# Machine-learning estimates

an ML model of the study of adsorption in HSE06+D4 (starting from r2SCAN's structures) run on C2Nb2Ti(0001) surface in P-3m1, #164 finished: adsorption energy E_ads of CO calculated using HSE06 with the D4 dispersion correction = -3.32 eV